Approximate values from a learned model for possibly hypothetical materials (not simulated directly)

With ML-r2SCAN+rVV10, we obtain for AgInSnTe4 in I-4 a hole eff. mass of 0.49 m0.